Surrogate-model predictions (not calculations):

[ML-r2SCAN+rVV10 with HSE06 band edges] I4_1/a SrMoO4(001)/I4/mmm Ba2ZnN2(001): valence offset (film less substrate) = -4.50 eV
[ML-r2SCAN+rVV10 with HSE06 band edges] I4/mmm Bi2O2Se(112)/F-43m InP(110): valence offset (film less substrate) = -0.45 eV
[ML-r2SCAN+rVV10 with HSE06 band edges] R-3 CrCl3(0001)/P6_3/mmc MoSe2(0001): valence offset (film less substrate) = -2.96 eV
[ML-r2SCAN+rVV10 with HSE06 band edges] Pm-3m RbCaF3(100)/R-3c AlF3(10-14): valence offset (film less substrate) = 1.75 eV
[ML-r2SCAN+rVV10 with HSE06 band edges] P3_121 Te(10-10)/P4/nmm SrHBr(001): valence offset (film less substrate) = 2.23 eV
[ML-r2SCAN+rVV10 with HSE06 band edges] F-43m CdS(111)A/R-3 Zn2SiO4(11-20): valence offset (film less substrate) = 1.59 eV
[ML-r2SCAN+rVV10 with HSE06 band edges] Ia-3 Dy2O3(110)/P2_1/c ZrO2(110) (remark: 4f levels left out): valence offset (film less substrate) = -0.23 eV
[ML-r2SCAN+rVV10 with HSE06 band edges] I-4 ZnGa2Te4(100) on P21/m Bi2In4S9(001): valence offset (film less substrate) = 0.75 eV
[ML-r2SCAN+rVV10 with HSE06 band edges] Cmc2_1 Rb2S3(100)/R-3m KYS2(10-14): valence offset (film less substrate) = 0.42 eV
[ML-r2SCAN+rVV10 with HSE06 band edges] P4/nmm LaOF(100)/P4_2/mnm GeO2(100): valence offset (film less substrate) = 2.64 eV
[ML-r2SCAN+rVV10 with HSE06 band edges] P4mm BaTiO3(110)/P-4m2 AlInP2(112) [zincblende (110)]: valence offset (film less substrate) = -3.15 eV
[ML-r2SCAN+rVV10 with HSE06 band edges] P-3m1 La2O2S(01-11)/R3m MoS2(0001): valence offset (film less substrate) = -0.23 eV
[ML-r2SCAN+rVV10 with HSE06 band edges] Fm-3m RbBr(100) on Fm-3m ZrO2(111): valence offset (film less substrate) = 0.64 eV
[ML-r2SCAN+rVV10 with HSE06 band edges] Pbam Pb3O4(110)/P6_3/mmc BN(0001): valence offset (film less substrate) = 1.00 eV
[ML-r2SCAN+rVV10 with HSE06 band edges] Fm-3m KH(110)/I-42d CdSnP2(110): valence offset (film less substrate) = -2.11 eV
[ML-r2SCAN+rVV10 with HSE06 band edges] P63/mmc K3As(0001) on I-42m Zr3GeO8(101): valence offset (film less substrate) = 3.32 eV